Within ML-r²SCAN, Ta at infinite dilution in Sn (No. 141) is found to have a ΔH_sol (elemental solute reference) of 2.2 eV. Within ML-HSE06, the (100) surface of Si₃F₈ (No. 14) (from the bulk band edges) is found to have an ionization energy of 8.2 eV. Within ML-r²SCAN, Sc₂Al₃Si₃N₉ (No. 38) is found to have an optical permittivity ε_opt of 4.9. Within ML-r2SCAN+rVV10 with HSE06 band edges, Fm-3m NaF(100) on Fm-3m YN(100) is found to have a valence band offset (film relative to the substrate) of -5.7 eV.